Approximate values from a learned model for known or invented materials (not first-principles results).

Calculations on triclinic C5H5AgClN5O4 (#2) with ML-r2SCAN+rVV10 yield an electron effective mass of 6.1 m_e. With ML-DFT (r2SCAN), we obtain for rhombohedral KLiRh2S4 (#160) an electron effective mass of 0.54 m_e. Calculations on tetragonal KLiLaTaO5 (#129) with ML-DFT (r2SCAN) yield an electron effective mass of 0.95 m_e. With ML-r2SCAN+rVV10, we obtain for C3H7Cl2RbO5 (P212121) an electron effective mass of 7.1 m_e. With ML-DFT (r2SCAN), we obtain for monoclinic Na6Hf2ZrW2N10 (#14) an electron effective mass of 0.87 m_e. With ML-DFT (r2SCAN), we obtain for tetragonal K2Na3LiNi2O4 (#139) an electron effective mass of 8.1 m_e. With ML-r2SCAN+rVV10, we obtain for tetragonal Cs2NaAuCl6 (#139) an electron effective mass of 1.58 m_e. Calculations on C3H6BiI2NMo2 (C2/c) with ML-r2SCAN+rVV10 yield an electron effective mass of 1.86 m_e. Calculations on rhombohedral Hf2SrBiO6 (#148) with ML-DFT (r2SCAN) yield an electron effective mass of 1.32 m_e. Calculations on tetragonal SnGe2Se3 (#107) with ML-r2SCAN+rVV10 yield an electron effective mass of 0.195 m_e. With ML-r2SCAN+rVV10, we obtain for orthorhombic NaB3Se5 (#33) an electron effective mass of 1.31 m_e. With ML-r2SCAN+rVV10, we obtain for monoclinic RhI2Br (#12) an electron effective mass of 1.18 m_e.